ML estimates

Formula, Space group, Method, Remark, Result
amorphous Ta58Te25Ba17 oxide, -, ML-r2SCAN+rVV10, a learned potential made the glass, Young's modulus of elasticity 63 GPa
Se82S11Ga7 glass, -, ML-r2SCAN with HSE06's shift, a learned potential made the glass; this method failed a lab check, estimated Tauc optical gap 1.41 eV
TiO2-terminated SrTiO3(001) (cubic perovskite structure) covered by Ti(0001), -, ML-r2SCAN+rVV10 with HSE06 band edges, -, ΦBn -0.01 eV
B2GeMgO6 (10-14) surface, R-3, ML-RPBE, -, energy of adsorption of CO (GGA-RPBE) -0.28 eV